Surrogate-model predictions

estimated r2SCAN+rVV10 predicts that the interface between Ga(010) and B-ended aluminium diboride-type NbB₂(0001) (remark: this method has passed no lab check, and failed one on pairs that react) has a work of separation (WoS) of 2.4 J/m^2.

estimated r2SCAN+rVV10 gives a cubic GaP(110)/orthorhombic MgGeN₂(010) junction a work of interfacial separation of 1.4 J/m^2.

estimated r2SCAN+rVV10 predicts that Pnma MoGe2(001) on Fd-3m C(110) (remark: this method failed a lab check: work of separation) has a work of interfacial separation of 3.9 J/m^2.

estimated r2SCAN+rVV10 predicts that a C15 YPt₂(100)/tetragonal Mo₂B(001) junction has a work of interfacial separation of 3.9 J/m^2.

estimated r2SCAN+rVV10 gives an α-Pt₂Si(101)/4H-CdBr₂(0001) [4H polytype] junction (remark: this method failed a lab check: work of separation) a work of interfacial separation of 0.5 J/m^2.

estimated r2SCAN+rVV10 gives the interface between Ce(111) and β-YF3-type YF₃(010) (remark: this method failed a lab check: a work of adhesion's change between two substrates) a work of separation (WoS) of 0.7 J/m^2.

estimated r2SCAN+rVV10 gives a fcc Au(100)/rhombohedral Bi₄Se₃(0001) junction a work of interfacial separation of 1.1 J/m^2.

estimated r2SCAN+rVV10 predicts that Ia-3 Tm2O3(110) on P42/nmc ZrO2(100) has a work of interfacial separation of 2.9 J/m^2.

estimated r2SCAN+rVV10 predicts that P63/mmc Sr(0001) on R-3m LaCuO2(11-20) (remark: this method failed a lab check: work of separation) has a work of interfacial separation of 0.8 J/m^2.

estimated r2SCAN+rVV10 predicts that a hexagonal Nb₂GaC(0001)/hexagonal SrAs(101̄0) junction (remark: this method failed a lab check: work of separation) has a work of interfacial separation of 2.4 J/m^2.

estimated r2SCAN+rVV10 predicts that I4/m Ti4O5(001) on I4/mcm Zr2Si(001) has a work of interfacial separation of 3.3 J/m^2.

estimated r2SCAN+rVV10 gives a cubic MgAu(100)/tetragonal WO₃(001) junction (remark: this method failed a lab check: work of separation) a work of interfacial separation of 1.6 J/m^2.